According to ML-r2SCAN meta-GGA, Er$_{4}$Ta$_{3}$Ga$_{15}$PdAu$_{3}$ (#44) has a free-carrier plasma energy without interband screening of 2.95 eV.
At the ML-r2SCAN meta-GGA level, Sc$_{6}$GeSb$_{2}$Se$_{3}$ (#12) shows a free-carrier plasma energy without interband screening of 3.73 eV.
According to ML-r2SCAN meta-GGA, NbFeIrGa intermetallic (#216) has a free-carrier plasma energy without interband screening of 2.68 eV.
At the ML-r2SCAN meta-GGA level, MoNi$_{2}$Au$_{3}$ intermetallic (#26) shows a free-carrier plasma energy without interband screening of 3.71 eV.